Calculated results with some random noise added

Q: What does approximate HSE06 give for La on Hf's site next to W on Hf's site in monoclinic HfO2 (space group P21/c)?
A: The binding energy of the complex for (La_{Hf}–W_{Hf})⁻² from La_{Hf}⁻¹ + W_{Hf}⁻¹ (> 0 is attractive) is 0.44 eV.

Q: What does approximate HSE06 give for Na at an interstitial site next to a Hf-for-Si substitution in alpha-quartz SiO₂ (space group #154) (remark: the host may rearrange around Hf_Si–Na_i(-1); the host may rearrange around Na_i(-1))?
A: The binding energy of the complex for (Hf_{Si}–Naᵢ)⁻¹ from Hf_{Si}⁰ + Naᵢ⁻¹ (> 0 is attractive) is 0.95 eV.

Q: What does approximate HSE06 give for the O self-interstitial next to a Ti-for-Zr substitution in baddeleyite (ZrO₂)?
A: The (-2/0) transition level above the valence band is 2.34 eV.

Q: What does approximate HSE06 give for migration of the Zn interstitial in zinc-blende GaP (space group #216) (charge state 0)?
A: The migration barrier for 3D percolation is 0.91 eV.

Task: estimate the approximate HSE06 result for a P-for-Te substitution next to an As-for-Te substitution in sphalerite-type CdTe.
Answer: binding energy of the complex for neutral defects (> 0 is attractive) 0.16 eV

Q: What does approximate r²SCAN give for the Ga–vacancy pair moving on the Si sublattice in 4H-SiC (space group #186) (charge state -2, unpaired electrons: 3) (remark: The lowest form has the vacancy as far from the guest as the definition allows, so they may repel, and be kept together only by the definition; At the lowest form or the saddle a carrier is only weakly bound, and spreads over much of the supercell; If the spin changes on the way, to 1 unpaired electrons, the barrier in r2SCAN could be as low as 3.64 eV; If the spin changes on the way, to 1 unpaired electrons, the barrier in HSE06 could be as low as 3.52 eV)?
A: The migration energy for two-dimensional diffusion in the (0 0 1) plane is 3.92 eV.

Task: estimate the approximate HSE06 result for a P-vacancy complex in alpha-Ge.
Answer: binding energy of the complex for (P_{Ge}–V_{Ge})⁻¹ from P_{Ge}⁺¹ + V_{Ge}⁻² (> 0 is attractive) 1.49 eV

Q: What does approximate HSE06 give for a N-for-O substitution next to a Hf-for-Ga substitution in β-Ga₂O₃ (space group #12)?
A: The binding energy of the complex for n-type limit, E_F = E_c (> 0 is attractive) is 0.1 eV.

Q: What does approximate HSE06 give for a N-for-O substitution next to a Ga-for-In substitution in bixbyite In₂O₃?
A: The (-1/0) acceptor level above the valence band is 2.2 eV.

Task: estimate the approximate r²SCAN result for migration of the Cu interstitial in garnet Al₅Y₃O₁₂ (space group #230) (charge state +1).
Answer: migration barrier for 3D percolation 0.63 eV

Q: What does approximate HSE06 give for a Zn-for-Al substitution next to a C-for-N substitution in wurtzite AlN (space group #186)?
A: The (-1/0) acceptor level above the valence band is 1.62 eV.

Q: What does approximate HSE06 give for Si on Al's site next to a vacancy of Al in alpha-Al2O3 (space group R-3c) (remark: Si_Al–v_Al can rearrange into a lower defect; v_Al can rearrange into a lower defect)?
A: The binding energy of the complex for neutral defects (> 0 is attractive) is 7.11 eV.

Task: estimate the approximate HSE06 result for Si on Hf's site next to a vacancy of O in HfSiO4 (space group I41/amd).
Answer: binding energy of the complex for (Si_{Hf}–V_{O})⁰ from Si_{Hf}⁰ + V_{O}⁰ (> 0 is attractive) 0.67 eV

Q: What does approximate HSE06 give for a substitutional N impurity next to a substitutional Bi impurity in c-Si?
A: The binding energy of the complex for (Bi_{Si}–N_{Si})⁰ from Bi_{Si}⁺¹ + N_{Si}⁻¹ (> 0 is attractive) is 1.58 eV.

Q: What does approximate r²SCAN give for migration of the Ta interstitial in zinc-blende InP (space group #216) (charge state +4, unpaired electrons: 1)?
A: The migration barrier for 3D percolation is 2 eV.

Q: What does approximate HSE06 give for a Mg-for-Al substitution next to a F-for-O substitution in rhombohedral perovskite AlLaO₃?
A: The (0/+1) donor level above the valence band is 0.51 eV.

Q: What does approximate HSE06 give for Fe on Ga's site next to P on N's site in wurtzite GaN (space group P63mc)?
A: The binding energy of the complex for neutral defects (> 0 is attractive) is 0.13 eV.

Task: estimate the approximate HSE06 result for the Cd–vacancy pair moving on the Zn sublattice in zinc-blende ZnTe (space group #216) (charge state -2).
Answer: migration barrier for 3D percolation 1.3 eV

Q: What does approximate HSE06 give for H at an interstitial site next to the F self-interstitial in cubic CaF₂?
A: The binding energy of the complex for (Fᵢ–Hᵢ)⁻² from Fᵢ⁻¹ + Hᵢ⁻¹ (> 0 is attractive) is -0.43 eV.

Q: What does approximate r²SCAN give for H migration by the interstitial mechanism in NiSi2 (space group Fm-3m) (fluorite-type) (remark: The final single points moved r2SCAN's barrier by +0.24 eV, so it depends on the k-points, or on which electronic state a run finds)?
A: The migration barrier for 3D percolation is 0.18 eV.

Q: What does approximate HSE06 give for H at an interstitial site next to a N-for-O substitution in ZnGaInO₄ (space group #10) (ordered arrangement of the alloy atoms)?
A: The binding energy of the complex for neutral defects (> 0 is attractive) is 1.91 eV.

Task: estimate the approximate HSE06 result for an O vacancy next to a Si-for-La substitution in hexagonal La₂O₃.
Answer: binding energy of the complex for (Si_{La}–V_{O})⁻¹ from Si_{La}⁻¹ + V_{O}⁰ (> 0 is attractive) 0.36 eV

Task: estimate the approximate HSE06 result for N on O's site next to Ti on Hf's site in HfZrO4 (space group Pc) (an ordered alloy).
Answer: binding energy of the complex for (N_{O}–Ti_{Hf})⁻³ from N_{O}⁻¹ + Ti_{Hf}⁻² (> 0 is attractive) -1.01 eV

Task: estimate the approximate r²SCAN result for migration of the O interstitial in hexagonal BN (space group #194) (charge state -2).
Answer: migration energy for two-dimensional diffusion in the (0 0 1) plane 0.22 eV